At the ML-DFT-r2SCAN level, amorphous SiO2/HfO2 with a mixed-oxide dipole layer (75% Nd, 25% B) (remark: a learned potential made the glass; this method failed a lab check; the HfO2 is largely crystalline) shows a Vth shift of -0.48 V. According to ML-DFT-r2SCAN, a Pd/4H-SiC(0001) stack has an interfacial energy of -0.7 J/m². According to ML-r2SCAN+rVV10, a film of Ga(010) on LiTaO3(11−20) (remark: this method failed a lab check) has an ideal work of separation (W_sep) of 0.9 J/m². According to ML-DFT-r2SCAN, a SnZn electrode on a-ZrO2 (remark: a learned potential made the glass; this method failed a lab check) has a Φm,eff of 4.1 eV. According to ML-r2SCAN+rVV10, amorphous Si24Ge76 (remark: a learned potential made the glass) has an E-modulus of 88 GPa. At the ML-DFT-r2SCAN level, rhombohedral GaPdNiLa(10-17) surface (#160) shows a work function of 3.3 eV. At the ML-r2SCAN+rVV10 level, Ca2MgBiAs (P21/m) shows a CBM effective mass of 0.4 m_0. According to ML-HSE06 + spin-orbit coupling, the ZnSe1−xTex (x = 0.5625)/InAs1−xPx (x = 0.1875) interface on a (001) InP substrate (remark: this method failed a lab check) has a valence band step from InAs0.8125P0.1875 to ZnSe0.4375Te0.5625 of -0.3 eV.